ML-r2SCAN meta-GGA predicts that Ta89B7P4 glass (remark: a learned potential made the glass; the modulus is about 15% above a fully relaxed glass's) has a Young's modulus of 160 GPa.
ML-DD-RSH-CAM with spin-orbit coupling gives Sr4Ca6Nd2Gd3Ta5O30 [P-1] (remark: 4f levels left out) an estimated band gap of 6.50 eV.
ML-HSE06 hybrid DFT predicts that a native P interstitial in Ba2Cd2P3 [C2/m] (remark: further charges may be stable) has a transition level above valence band (+1/0) of 0.34 eV.
ML-r2SCAN meta-GGA gives the (111) surface of FeGe2Pd [P42/mmc] a surface energy of 1.03 J/m2.
ML-HSE06 hybrid DFT predicts that HoAg2BiSe4 [P212121] has an electronic permittivity of 10.0.
ML-r2SCAN meta-GGA gives ZrRu on 6H-SiC(0001) an interface energy of 1.93 J/m².
ML-HSE06 + SOC gives Hg0.5625Zn0.4375Se/AlAs0.125Sb0.875 on InP(001) (remark: this method failed a lab check) an electron barrier from the first layer into the second of 1.27 eV.
ML-r2SCAN meta-GGA gives a-HfSiO4 with a Bi3In overlayer, with 2 O/nm² at the interface (remark: a learned potential made the glass) a unrelaxed work of separation of 0.99 J/m².
ML-HSE06 hybrid DFT predicts that 48.5Al2O3-48.5SiO2-3Sc2O3 glass (mol%) (remark: a learned potential made the glass) has an estimated gap with tail states of 5.57 eV.
ML-r2SCAN meta-GGA gives a ZrN contact to CdSe (000-1) an interface energy of 0.69 J/m².
ML-r2SCAN meta-GGA predicts that Na2Tl5Ag3Ca2Hg2S14 (1 0 -2) [P2_1] has an ionization energy of 5.33 eV.
an ML model of a dielectric-dependent hybrid + SOC gives the junction between β-Ga0.5Al1.5O3 and β-Al0.25In0.25Ga1.5O3 (substrate: β-Ga2O3(010)) (remark: this method failed a lab check) a hole barrier from the first layer into the second of -0.14 eV.
ML-r2SCAN meta-GGA gives a neutral Ta vacancy in CaTa4O11 [P6322] (Ta-rich) a formation energy of 15.63 eV.
ML-HSE06 hybrid DFT gives BaLa2S2F4 [P2_1/c] an estimated band gap of 3.45 eV.
ML-r²SCAN+rVV10 with HSE06 band edges gives RuAl(110) on LiTaO3(10−10) (lithium niobate structure) an electron barrier of 1.41 eV.
ML-r²SCAN+rVV10 gives CaTeO3·H2O [P2_1/c] a formation energy of -1.75 eV/atom.
ML-r2SCAN meta-GGA gives a neutral Sr vacancy defect in Sr2C [Pnma] (Sr-rich) a formation energy of 1.67 eV.
ML-r²SCAN+rVV10 gives Bi2O3 (010) with a NiAl (110) overlayer (remark: this method failed a lab check) a work of separation of 0.91 J/m².
ML-r²SCAN+rVV10 with HSE06 band edges predicts that Ag (110)/single-layer Bi2Te3 (remark: this method failed a lab check) has an electron barrier of -0.84 eV.
ML-r²SCAN+rVV10 predicts that 74.2TiO2-25.8In2O3 glass (mol%) (remark: a learned potential made the glass) has a density of 5.18 g/cm³.
ML-r2SCAN meta-GGA gives a neutral Ca vacancy defect in CaS (calcium sulphide) [F-43m] (Ca-rich) a formation energy of 7.60 eV.
ML-r²SCAN, quasi-harmonic to first order predicts that PuFe9Si24Pt6 [Pm-3m] has a mean linear thermal expansion at 300 K by r2SCAN of 8.2 10⁻⁶/K.
ML-HSE06 hybrid DFT predicts that Rb3BAs2 (1 1 -1) [C2/c] (from the bulk band edges) has an ionization energy of 3.19 eV.
ML-r2SCAN meta-GGA predicts that SrSb2O4 (1 0 0) [I-4] has a surface energy of 0.27 J/m2.
ML-r2SCAN meta-GGA predicts that ordered SrSn1.5Ge0.5 (1 0 0) [Imm2] has a work function of 3.63 eV.
ML-r²SCAN+rVV10 gives Ge27Sb28Se45 glass (remark: a learned potential made the glass) a density of 5.13 g/cm³.
ML-r²SCAN+rVV10 with HSE06 band edges gives trigonal BaZnO2 (10-10) on a tetragonal SnO2 (101) substrate a valence offset (film less substrate) of 0.97 eV.
ML-DFT-LDA predicts that Mg2Ta5Ag14W (1 0 1) [P4/nmm] has a surface energy of 1.74 J/m2.
ML-r²SCAN+rVV10 with HSE06 band edges gives monolayer HfS2 on IrO2(110) (remark: this method failed a lab check) an electron barrier of 0.98 eV.
ML-HSE06 on a learned potential's paths gives Vac_Hg migration in SiHg4PtS2O3 [C2/c] (ion charge: 2, path: the easiest) a migration barrier of 0.65 eV.
ML-r2SCAN meta-GGA gives Hf2MnCrB4Rh2 [Amm2] a phonon-limited resistivity at 300 K of 66 μΩ cm.
ML-r²SCAN and r²SCAN+rVV10 predicts that ScCu2AlSe4 [I-42m] has a static dielectric constant of 9.3.